Estimates, from a fitted model

Columns: ML-estimated bandgap [eV]; ML-estimated melting point [K]; ML-estimated compression modulus [GPa]; ML-estimated highest phonon frequency [wavenumbers]
C₃N₆Sc₂ | 3.9 1324 75 2300
Ba2CeTaO6 | 2.2 2593 127 730
La₂ZnSe₄ | 2.0 1617 57 240
Ir2Ge3Te3 (R-3) | 0.48 1440 116 260
Lu2Te3 | 1.2 1809 39.4 160
NaBr·2H2O | 5.7 528 17.8 3200
NbAg₃Te₄ | 1.4 1025 20.6 230
Al₂SiTe | 1.6 1305 60 460
Rb₃Ag₉P₃.₂As₀.₈S₁₆ | 2.5 930 34.9 560
Rb₂P | 0.79 914 19.0 290
Si₀.₉₉Ge₀.₀₁ | 1.1 1599 95 520
Au2S0.97Se0.03 | 2.2 927 47.4 390
RbLaLu₂Nb₂O₁₀ | 4.0 1996 103 880
K₂Co₆O₇ | 2.1 1479 67 630
TiCo₀.₅Ni₀.₅O₃ | 2.3 1777 179 730
CsTi₁.₂₈W₀.₇₂O₆ | 3.2 1484 86 990
SrSb₀.₈₁Ta₀.₁₉O₂N | 2.5 1357 67 1000
Mg₂.₈Zn₀.₂As₂ (Ia-3) | 1.9 1568 56 320
SrAgSb₀.₄P₀.₆ | 0.8 1376 54 220
O₈RbS₂Sb | 4.6 779 22.8 1200
CdPbS₀.₃Se₂.₇ | 1.2 901 43.6 280
Ag₂Ge₀.₂Sn₀.₈Te₃ | 0.27 809 34.5 210
Ce₄In₅S₁₃ | 1.2 1488 67 330
InAs₀.₉Bi₀.₁ | 0.22 1014 59 220